Task: estimate the ML-r²SCAN result for Ti2AlC [I4/mmm].
Answer: vibrational free energy (1000 K) -208 meV/atom